| compound | theory | remark | Young's modulus [GPa] |
|---|---|---|---|
| melt-quenched amorphous W–Sn–Nb–La–O (18.2 at.% W, 4.9 at.% Sn, 2.4 at.% Nb, 1.6 at.% La and 72.9 at.% O) | ML-r2SCAN+rVV10 | a learned potential made the glass | 44.5 |
| melt-quenched amorphous AgSbTeS (atomic ratio Ag:Sb:Te:S = 16:11:17:56) | ML-r2SCAN+rVV10 | a learned potential made the glass | 25.0 |
| melt-quenched amorphous GeTe (atomic ratio Ge:Te = 51:49) | ML-r2SCAN+rVV10 | a learned potential made the glass | 30.7 |
| amorphous As27Ge9Se38Te26 | ML-r2SCAN+rVV10 | a learned potential made the glass | 16.6 |
| amorphous Co85Mg10Ta5 | ML-DFT (r2SCAN) | a learned potential made the glass; the modulus is about 15% above a fully relaxed glass's | 140 |
| a-NiZn (atomic ratio Ni:Zn = 76:24) | ML-DFT (r2SCAN) | a learned potential made the glass; the modulus is about 15% above a fully relaxed glass's | 115 |
| melt-quenched amorphous Hf–Al–Ta–O (22.5 at.% Hf, 6.4 at.% Al, 4.7 at.% Ta and 66.4 at.% O) | ML-r2SCAN+rVV10 | a learned potential made the glass | 145 |
| a-FeSnW (atomic ratio Fe:Sn:W = 58:32:10) | ML-DFT (r2SCAN) | a learned potential made the glass; the modulus is about 15% above a fully relaxed glass's | 90 |
| melt-quenched amorphous Zr–Bi–Ta–O (19 at.% Zr, 9.2 at.% Bi, 5.8 at.% Ta and 66.1 at.% O) | ML-r2SCAN+rVV10 | a learned potential made the glass | 99 |
| a-TaYB (atomic ratio Ta:Y:B = 56:10:34) | ML-DFT (r2SCAN) | a learned potential made the glass; the modulus is about 15% above a fully relaxed glass's | 177 |
| amorphous Zr83Se13Al4 oxide | ML-r2SCAN+rVV10 | a learned potential made the glass | 125 |
| melt-quenched amorphous CoZrB (atomic ratio Co:Zr:B = 41:18:41) | ML-DFT (r2SCAN) | a learned potential made the glass; the modulus is about 15% above a fully relaxed glass's | 204 |
| melt-quenched amorphous Zr–Hf–Ti–La–O (13.5 at.% Zr, 9.1 at.% Hf, 8.1 at.% Ti, 3 at.% La and 66.2 at.% O) | ML-r2SCAN+rVV10 | a learned potential made the glass | 130 |
| melt-quenched amorphous In31.6Ga5.5Si2.4O60.5 | ML-r2SCAN+rVV10 | a learned potential made the glass | 106 |
| melt-quenched amorphous Ca–Si–O (24.5 at.% Ca, 17 at.% Si and 58.5 at.% O) | ML-r2SCAN+rVV10 | a learned potential made the glass | 73 |
| melt-quenched amorphous Ti–Ta–La–O (14.7 at.% Ti, 12.5 at.% Ta, 4.8 at.% La and 67.9 at.% O) | ML-r2SCAN+rVV10 | a learned potential made the glass | 100 |
| a-CoFeB (atomic ratio Co:Fe:B = 88:4:8) | ML-DFT (r2SCAN) | a learned potential made the glass; the modulus is about 15% above a fully relaxed glass's | 159 |
| melt-quenched amorphous Al–Zr–La–O (19.7 at.% Al, 11 at.% Zr, 7.2 at.% La and 62.2 at.% O) | ML-r2SCAN+rVV10 | a learned potential made the glass | 122 |
| melt-quenched amorphous Hf–Si–Lu–O–N (25.3 at.% Hf, 10.5 at.% Si, 3.1 at.% Lu, 30.5 at.% O and 30.5 at.% N) | ML-r2SCAN+rVV10 | a learned potential made the glass | 154 |
| amorphous Ti33Ta31Zr22Al14 oxide | ML-r2SCAN+rVV10 | a learned potential made the glass | 115 |
| amorphous Ti29Zr26Ta25La20 oxide | ML-r2SCAN+rVV10 | a learned potential made the glass | 107 |
| a-TiW (atomic ratio Ti:W = 52:48) | ML-DFT (r2SCAN) | a learned potential made the glass; the modulus is about 15% above a fully relaxed glass's | 129 |
| amorphous Fe67Te22Zr11 oxide | ML-r2SCAN+rVV10 | a learned potential made the glass | 81 |
| a-MoBC (atomic ratio Mo:B:C = 66:29:5) | ML-DFT (r2SCAN) | a learned potential made the glass; the modulus is about 15% above a fully relaxed glass's | 248 |
| melt-quenched amorphous Si28.8P3Al1.3O66.9 | ML-r2SCAN+rVV10 | a learned potential made the glass | 66 |
| melt-quenched amorphous Ca39.5Sn7O53.5 | ML-r2SCAN+rVV10 | a learned potential made the glass | 77 |
| amorphous In42Ga35Sn23 oxide | ML-r2SCAN+rVV10 | a learned potential made the glass | 116 |
| melt-quenched amorphous SnGeSe (atomic ratio Sn:Ge:Se = 60:7:33) | ML-r2SCAN+rVV10 | a learned potential made the glass | 35.0 |
| melt-quenched amorphous InGeSe (atomic ratio In:Ge:Se = 48:29:23) | ML-r2SCAN+rVV10 | a learned potential made the glass | 46.4 |
| melt-quenched amorphous Ga23.2In16.8O60 | ML-r2SCAN+rVV10 | a learned potential made the glass | 114 |
| amorphous Ta92Ti5Ga3 oxide | ML-r2SCAN+rVV10 | a learned potential made the glass | 91 |
| melt-quenched amorphous Sn21.1In9.3Ga5.4O64.2 | ML-r2SCAN+rVV10 | a learned potential made the glass | 124 |